crystal & space group & theory & adsorption energy of H by r2SCAN [eV] \\
\hline
BaAu$_{5}$Sn$_{3}$(023) surface & Cmcm, No. 63 & ML-DFT (r2SCAN) & -0.1 \\